According to ML-r2SCAN, CaB2N4 (space group Ama2) has a formation energy of -0.98 eV per atom.
According to ML-r²SCAN+rVV10, SrCeTeSe2 (space group P2/m, monoclinic) (remark: without LO-TO splitting) has a highest zone-center phonon of 195 cm⁻¹.
According to ML-r2SCAN, a (001)-oriented surface of Zr3Se (space group Cm, monoclinic) has a surface energy of 1.25 J/m².
At the ML-r²SCAN+rVV10 level, Ba3GaS4Cl (space group I4/mcm, tetragonal) shows a bulk modulus of 46.2 GPa.